Values estimated by a neural network for possibly hypothetical materials (not simulated directly).

Compound  Space group  System  Functional  E$_{m}$ [eV]
Th$_{3}$TiN$_{4}$  Pm$\bar{3}$m, cubic  migration of the N vacancy, path: the easiest  ML-r²SCAN on a learned potential's paths  2.1